# Learned estimates of DFT results for materials that may not exist

| crystal | theory | barrier height ΦBn [eV] |
|---|---|---|
| Mg(0001) on TiO2(101) (rutile structure) | ML-r²SCAN+rVV10 with HSE06 band edges | 0.29 |
| Fe(110)/rhombohedral oxyfluoride-type YOF(0001) | ML-r²SCAN+rVV10 with HSE06 band edges | 2.73 |
| K(110)/β-YF3-type YF₃(001) | ML-r²SCAN+rVV10 with HSE06 band edges | 2.32 |
| Sb(0001)/rutile-type SnO₂(101) | ML-r²SCAN+rVV10 with HSE06 band edges | -0.22 |
| Os(0001)/C(110) (diamond type) | ML-r²SCAN+rVV10 with HSE06 band edges | 4.18 |
| Au(001)/zircon-type ScPO₄(100) | ML-r²SCAN+rVV10 with HSE06 band edges | 2.48 |
| Al(111)/X1 oxyorthosilicate-type La₂SiO₅(100) | ML-r²SCAN+rVV10 with HSE06 band edges | 1.89 |
| Zr(0001)/orthorhombic perovskite-type CaSnO₃(001) | ML-r²SCAN+rVV10 with HSE06 band edges | 0.11 |
| Rh(111)/Al₂O₃(112̄0) (corundum type) | ML-r²SCAN+rVV10 with HSE06 band edges | 3.72 |
| V(110)/Li-terminated γ-LiAlO2-type LiAlO₂(101) | ML-r²SCAN+rVV10 with HSE06 band edges | 1.56 |
| Pd(111)/lithium metasilicate-type Li₂SiO₃(100) | ML-r²SCAN+rVV10 with HSE06 band edges | 4.01 |
| W(110)/Zr-terminated orthorhombic perovskite-type CaZrO₃(010) | ML-r²SCAN+rVV10 with HSE06 band edges | 1.89 |